# Learned estimates of DFT results for real and hypothetical materials (not first-principles results)

Q: What does ML-r2SCAN give for the a-HfSiO4–crystalline AgPt interface, with 7 O/nm² at the interface (remark: a learned potential made the glass; this method failed a lab check)?
A: The effective metal work function is 6.4 eV.

Task: estimate the ML-r2SCAN result for the a-HfO2–crystalline Ti3AlN4 interface (remark: a learned potential made the glass; this method failed a lab check).
Answer: effective metal work function 3.6 eV

Q: What does ML-r2SCAN give for the a-HfO2–Pt3Cd interface, with 7 O/nm² at the interface (remark: a learned potential made the glass; this method failed a lab check)?
A: The effective metal work function is 6.0 eV.

Task: estimate the ML-r2SCAN result for the a-ZrO2–crystalline Ni3Hf interface (remark: a learned potential made the glass; this method failed a lab check).
Answer: effective metal work function 3.8 eV